The numbers that follow are not calculations or measurements: all are machine-learned estimates of what the specified method would give. Some random noise has been added.

[ML-estimated HSE06] The incremental binding energy (separate cluster and interstitial minus the combined complex, all neutral) for Pd at an interstitial site bound to a vacancy with three Ge on neighbouring lattice sites in Si is about 3.36 eV.
Question: For the dopant-decorated vacancy S2Bi2V in Ge, what is the total neutral-cluster binding energy in ML-estimated HSE06? Answer: 7.5 eV.
Entry for the P_Si substitutional defect with the Ag_Si substitutional defect as its nearest neighbour in SiGe, ordered as zinc blende (the real alloy is random): ML-estimated HSE06 neutral-pair binding energy (positive when the pair is more stable than its separate neutral parts) = 1.2 eV.
Checked the ML-estimated HSE06 interstitial detachment energy (cost of moving the added interstitial far from the cluster, all species neutral) for B at an interstitial site attached to a vacancy decorated with one S on adjacent substitutional sites in Ge and got about 4.3 eV.
